Estimates from a network trained on simulations (not calculations).

We ran ML-r2SCAN+rVV10 on Cmcm YGe(010) on Cc BiScO3(010) (remark: this method failed a lab check) and found that its work of separation W_sep is 2.25 J m⁻².
We ran ML-HSE06 hybrid DFT on SrSbAsSe6(0001) surface [No. 149] (from the bulk band edges) and found that its VBM depth below vacuum is 5.73 eV.